| crystal | method | remark | result |
|---|---|---|---|
| amorphous aluminum silicon strontium oxide (Al0.61Si0.26Sr0.13O1.565) | ML-r2SCAN | a learned potential made the glass | predicted energy gap including band tails 4.27 eV |
| amorphous Ge18Si25Se57 | ML-HSE06 | a learned potential made the glass | predicted E_gap (excl. tail states) 2.39 eV |
| a-SiTaON (19.3 at.% Si, 12.9 at.% Ta, 61.7 at.% O and 6.1 at.% N) | ML-HSE06 | a learned potential made the glass | predicted energy gap including band tails 4.09 eV |
| amorphous Ge79Y21 oxide | ML-HSE06 | a learned potential made the glass | predicted energy gap including band tails 4.72 eV |
| amorphous Si80Y11La5Ti4 oxide | ML-HSE06 | a learned potential made the glass | predicted energy gap including band tails 5.26 eV |
| a-Ge-Se-S (41 at.% Se and 15 at.% S, balance Ge) | ML-HSE06 | a learned potential made the glass | predicted E_gap (excl. tail states) 2.08 eV |
| a-Ge-Se-S-As (24 at.% Se, 23 at.% S and 21 at.% As, balance Ge) | ML-r2SCAN+D3 | a learned potential made the glass | predicted E_gap (excl. tail states) 1.57 eV |
| a-Te-Se-As (29 at.% Se and 14 at.% As, balance Te) | ML-r2SCAN+D3 | a learned potential made the glass | predicted E_gap (excl. tail states) 1.03 eV |
| amorphous aluminum magnesium titanium oxide (Al0.44Mg0.4Ti0.16O1.38) | ML-HSE06 | a learned potential made the glass | predicted energy gap including band tails 4.61 eV |
| a-SiAlON (20.9 at.% Si, 17.1 at.% Al, 51.5 at.% O and 10.6 at.% N) | ML-r2SCAN | a learned potential made the glass | predicted energy gap including band tails 3.78 eV |
| amorphous silicon aluminum magnesium oxide (Si0.61Al0.33Mg0.06O1.775) | ML-HSE06 | a learned potential made the glass | predicted energy gap including band tails 5.77 eV |
| a-TeSe3 | ML-HSE06 | a learned potential made the glass | predicted E_gap (excl. tail states) 1.64 eV |
| a-Ga-Ge-S (25 at.% Ge and 9 at.% S, balance Ga) | ML-HSE06 | a learned potential made the glass | predicted E_gap (excl. tail states) 1.80 eV |
| amorphous silicon aluminum yttrium oxide (Si0.46Al0.28Y0.26O1.73) | ML-r2SCAN | a learned potential made the glass | predicted energy gap including band tails 4.61 eV |
| a-Te-Sb-Si-Se (8 at.% Sb, 8 at.% Si and 8 at.% Se, balance Te) | ML-r2SCAN+D3 | a learned potential made the glass | predicted E_gap (excl. tail states) 0.98 eV |
| amorphous Si12Se88 | ML-HSE06 | a learned potential made the glass | predicted E_gap (excl. tail states) 2.39 eV |
| amorphous yttrium silicon oxide (Y0.55Si0.45O1.725) | ML-HSE06 | a learned potential made the glass | predicted energy gap including band tails 5.62 eV |
| a-SiMgScON (27.7 at.% Si, 9.8 at.% Mg, 1.6 at.% Sc, 47.5 at.% O and 13.4 at.% N) | ML-r2SCAN | a learned potential made the glass | predicted energy gap including band tails 3.47 eV |
| amorphous yttrium titanium lanthanum oxide (Y0.46Ti0.43La0.11O1.715) | ML-r2SCAN | a learned potential made the glass | predicted energy gap including band tails 3.41 eV |
| a-Te-As-Sb (41 at.% As and 4 at.% Sb, balance Te) | ML-r2SCAN+D3 | a learned potential made the glass | predicted E_gap (excl. tail states) 0.98 eV |
| amorphous silicon lanthanum yttrium oxide (Si0.64La0.24Y0.12O1.82) | ML-r2SCAN | a learned potential made the glass | predicted energy gap including band tails 4.58 eV |
| amorphous Sr49Si41Ta10 oxynitride with 14% N | ML-r2SCAN | a learned potential made the glass | predicted energy gap including band tails 3.46 eV |
| a-Te-Ga-Se-Ge (24 at.% Ga, 17 at.% Se and 16 at.% Ge, balance Te) | ML-r2SCAN+D3 | a learned potential made the glass | predicted E_gap (excl. tail states) 1.27 eV |
| a-S-Se (38 at.% Se, balance S) | ML-r2SCAN+D3 | a learned potential made the glass | predicted E_gap (excl. tail states) 2.14 eV |